| Crystal | Symmetry | Functional | Electron effective mass [m₀] |
|---|---|---|---|
| CuMgInTe3 | P4/nbm | ML-r2SCAN+rVV10 | 0.238 |
| Cs2NaYTaRhF14 | R-3 | ML-r2SCAN+rVV10 | 28 |
| O48 Pt1 Si15 Zn16 | P1 | ML-r²SCAN | 9.7 |
| Ba6 Br3 P1 Rh2 | C2/m | ML-r2SCAN+rVV10 | 1.27 |
| cadmium palladium oxide (Cd2PdO4) | Pbam | ML-r²SCAN | 1.00 |
| Na4 O12 Re1 Sr2 Tb3 | C2/c | ML-r²SCAN | 3.0 |
| ordered Ba3BiSb0.5P0.5 | P21/c | ML-r2SCAN+rVV10 | 0.237 |
| B2 Mg1 S4 | Imma | ML-r2SCAN+rVV10 | 0.50 |
| Nb3Fe2S2I6Br3 | P3m1 | ML-r2SCAN+rVV10 | 2.8 |
| MgNiZrO4 | P21/c | ML-r2SCAN+U | 3.3 |
| MgBe2CdS4 | P-4m2 | ML-r2SCAN+rVV10 | 0.39 |
| Cl2 Cs2 I4 Ru1 | C2/m | ML-r2SCAN+rVV10 | 8.8 |